Task: estimate the ML-r²SCAN with HSE06 band edges result for silicon at the boron position in tetragonal potassium tetrahydridoborate (P42/nmc) (remark: further charges may be stable).
Answer: transition level above valence band (0/-1) 5.52 eV

Q: What does ML-r²SCAN+rVV10 with HSE06 band edges give for a tellurium interstitial in tetragonal zinc aluminum telluride (I-4) (remark: further charges may be stable)?
A: The transition level above valence band (0/-1) is 1.88 eV.

Q: What does ML-r²SCAN+rVV10 with HSE06 band edges give for a fluorine-on-sulfur antisite defect in orthorhombic PdSF2 (Pca21) (remark: further charges may be stable)?
A: The transition level above valence band (0/-1) is 1.27 eV.

Task: estimate the ML-HSE06 result for Co on Zr's site in ZrO2 (P21/c) (remark: further charges may be stable).
Answer: transition level above valence band (0/-1) 0.96 eV

Q: What does ML-r²SCAN with HSE06 band edges give for interstitial hydrogen in scheelite-type rubidium metaperiodate (remark: further charges may be stable)?
A: The transition level above valence band (0/-1) is 2.96 eV.

Q: What does ML-HSE06 give for a vanadium-on-aluminum antisite defect in tetragonal aluminium orthovanadate (I41/amd) (remark: further charges may be stable)?
A: The transition level above valence band (0/-1) is 3.72 eV.

Task: estimate the ML-HSE06 result for niobium at the tungsten position in triclinic Cu2WO4 (P-1) (remark: further charges may be stable).
Answer: transition level above valence band (0/-1) 0.65 eV

Task: estimate the ML-r²SCAN with HSE06 band edges result for a missing copper atom in monoclinic Cu2Mg2O3 (Pm) (remark: further charges may be stable).
Answer: transition level above valence band (0/-1) 0.27 eV